Formula	Symmetry	Method	Formation enthalpy [eV per atom]
cesium thallium selenide Cs<sub>5</sub>TlSe<sub>4</sub>	Pmmn	ML-r2SCAN+rVV10	-1.17
Na4Al3Ge3O12(OH)	R3c	ML-r2SCAN+rVV10	-2.35